Machine-learning estimates, not calculations

Mg(0001) on B-ended HfB2(0001) (aluminium diboride structure) / ML-estimated r2SCAN+rVV10 (remark: this method has passed no lab check, and failed one on pairs that react) / work of separation: 3.73 J/m²
P4/nmm CuMnAs(001) on R-3m Ba3V2O8(01-12) / ML-estimated r2SCAN+rVV10 (remark: this method failed a lab check: work of separation) / work of separation: 0.84 J/m²
CuAu(001) (P4/mmm)/MgF$_{2}$(100) (P4$_{2}$/mnm) interface / ML-estimated r2SCAN+rVV10 (remark: this method failed a lab check: work of separation) / work of separation: 0.52 J/m²
PdCu$_{3}$(110) (Pm-3m)/YPt$_{2}$(110) (Fd-3m) interface / ML-estimated r2SCAN+rVV10 / work of separation: 3.82 J/m²
I4122 CdAs2(110) on Pnma CaH2(001) / ML-estimated r2SCAN+rVV10 / work of separation: 0.91 J/m²
BN(0001) (P6$_{3}$/mmc)/K$_{2}$O(111) (Fm-3m) interface / ML-estimated r2SCAN+rVV10 / work of separation: 0.23 J/m²
P63mc CdBr2(0001) on I-42d AgInS2(101) / ML-estimated r2SCAN+rVV10 / work of separation: 0.2 J/m²
Co$_{2}$Si(100) (Pnma)/Ta$_{2}$Ni(211) (I4/mcm) interface / ML-estimated r2SCAN+rVV10 / work of separation: 5.91 J/m²
I4/m Nb21S8(110) on P63/mmc Er(10-10) / ML-estimated r2SCAN+rVV10 / work of separation: 3.13 J/m²
Ag(111) (Fm-3m)/AgScSe$_{2}$(10-10) (P-3m1) interface / ML-estimated r2SCAN+rVV10 (remark: this method failed a lab check: work of separation) / work of separation: 1.11 J/m²
PrMg(111) (Pm-3m)/SiC(111)A (F-43m) interface / ML-estimated r2SCAN+rVV10 (remark: this method failed a lab check: work of separation) / work of separation: 3.75 J/m²
Pm-3m Pd3Sn(100) on I4/mmm CaO2(001) / ML-estimated r2SCAN+rVV10 (remark: this method failed a lab check: work of separation) / work of separation: 1.27 J/m²